Calculated results with some random noise added

4H-SiC, defect pair of a Be dopant on a Si site and a Mg dopant on a Si site
functional: approximate hybrid DFT (HSE06)
remark: Be_Si–Mg_Si(-4) may not be converged
(3−/4−) transition level above the valence band: 2.58 eV

AlN, defect pair of a S dopant on a N site and a Zn dopant on an Al site
functional: approximate hybrid DFT (HSE06)
(1+/0) donor level above the valence band: 0.49 eV